Machine-learning estimates, not calculations

ML-estimated r2SCAN+rVV10 gives P-6m2 WC(10-10) on C2/m TiO(001) an interface separation energy of 4 J m⁻². ML-estimated r2SCAN+rVV10 gives Fddd TiGe2(010) on I4/mcm Nb5Ge3(110) an interface separation energy of 3.3 J m⁻². ML-estimated r2SCAN+rVV10 gives cubic germanium telluride (110) covered by cubic magnesium scandium sulfide (110) an interface separation energy of 0.5 J m⁻². ML-estimated r2SCAN+rVV10 predicts that lanthanum aluminate (11−20) (rhombohedral perovskite type) with a palladium (001) overlayer (remark: this method failed a lab check: a work of adhesion's change between two substrates) has a work of interfacial separation per unit area of 1.4 J m⁻². ML-estimated r2SCAN+rVV10 gives tetragonal calcium tungstate (001) covered by hexagonal magnesium diboride (0001) (remark: this method failed a lab check: work of separation) an interface separation energy of 0.7 J m⁻². ML-estimated r2SCAN+rVV10 predicts that cubic Ti3AlN (110) covered by hexagonal pentatitanium trisilicide (10-10) has an interface separation energy of 4.7 J m⁻². ML-estimated r2SCAN+rVV10 predicts that orthorhombic calcium metaniobate (010) covered by monoclinic indium niobate (010) has an interface separation energy of 2.2 J m⁻². ML-estimated r2SCAN+rVV10 predicts that orthorhombic BaPdS2 (110) covered by cubic strontium zirconate (110) has an interface separation energy of 0.8 J m⁻². ML-estimated r2SCAN+rVV10 predicts that P63/mmc NiAs(10-10) on Pmc21 AlGaN2(100) [wurtzite (11-20)] (remark: this method failed a lab check: work of separation) has an interface separation energy of 1.1 J m⁻². ML-estimated r2SCAN+rVV10 gives VSi-terminated trivanadium silicide (001) (A15 type) with a thallium (0001) overlayer (remark: this method has passed no lab check, and failed one on pairs that react) a work of interfacial separation per unit area of 1.9 J m⁻². ML-estimated r2SCAN+rVV10 predicts that tetragonal Ca3BN3 (110) covered by trigonal hafnium disulfide (0001) has an interface separation energy of 0.6 J m⁻². ML-estimated r2SCAN+rVV10 predicts that cubic TiPtGe (110) covered by cubic potassium telluride (110) has an interface separation energy of 1.1 J m⁻². ML-estimated r2SCAN+rVV10 predicts that orthorhombic strontium pyroniobate (010) covered by hexagonal ThNi2 (10-10) (remark: this method failed a lab check: work of separation) has an interface separation energy of 1.9 J m⁻². ML-estimated r2SCAN+rVV10 predicts that P4/nmm LaOF(101) on Ibam Ba2ZnBi2(110) has an interface separation energy of 0.4 J m⁻². ML-estimated r2SCAN+rVV10 gives orthorhombic lanthanum yttrium oxide (110) covered by monoclinic tantalum triselenide (10-1) (remark: this method failed a lab check: work of separation) an interface separation energy of 0.4 J m⁻². ML-estimated r2SCAN+rVV10 predicts that rhombohedral scandium chloride (0001) covered by cubic TmIn3 (111) (remark: this method failed a lab check: work of separation) has an interface separation energy of 0.4 J m⁻². ML-estimated r2SCAN+rVV10 predicts that rhombohedral strontium uranate (01-12) covered by orthorhombic Pd3Te2 (110) (remark: this method failed a lab check: work of separation) has an interface separation energy of 0.6 J m⁻². ML-estimated r2SCAN+rVV10 predicts that Fm-3m SrO(100) on Pnma TcP3(100) has an interface separation energy of 0.6 J m⁻². ML-estimated r2SCAN+rVV10 gives R-3c Zr3O(10-11) on C2/m Lu2Si2O7(110) (remark: this method failed a lab check: work of separation) an interface separation energy of 1.5 J m⁻². ML-estimated r2SCAN+rVV10 gives Im-3m Cs(110) on Fm-3m SrCl2(111) (remark: this method failed a lab check: work of separation) an interface separation energy of 0.2 J m⁻². ML-estimated r2SCAN+rVV10 gives hexagonal LaCu2 (10-10) covered by orthorhombic Ag3Sn (001) an interface separation energy of 2.2 J m⁻². ML-estimated r2SCAN+rVV10 gives hexagonal beryllium oxide (10-10) covered by hexagonal barium aluminate (0001) an interface separation energy of 2.2 J m⁻². ML-estimated r2SCAN+rVV10 gives hexagonal Zr2InN (0001) covered by tetragonal VNi3 (112) an interface separation energy of 4.8 J m⁻². ML-estimated r2SCAN+rVV10 gives monoclinic titanium trisulfide (10-1) covered by tetragonal Na2HgO2 (001) an interface separation energy of 0.3 J m⁻².